Properties predicted by machine learning (not first-principles results):

[ML-r2SCAN+U] SrMn₂Fe₂Bi₂PbO₁₂ (Ibca, no. 73): minimum lattice contribution to the thermal conductivity = 1.2 W m⁻¹ K⁻¹
[ML-r2SCAN+U] Ba₂SrCa₃Cu₃P₆O₂₄ (R3m, no. 160): minimum lattice contribution to the thermal conductivity = 1.3 W m⁻¹ K⁻¹
[ML-r2SCAN meta-GGA] TlYW₂O₈ (C2/c, no. 15): minimum lattice contribution to the thermal conductivity = 0.9 W m⁻¹ K⁻¹
[ML-r2SCAN meta-GGA] HfPdCo₅ (P4/mmm, no. 123) (remark: probably metallic, and in good metals electrons carry most of the heat): minimum lattice contribution to the thermal conductivity = 1.0 W m⁻¹ K⁻¹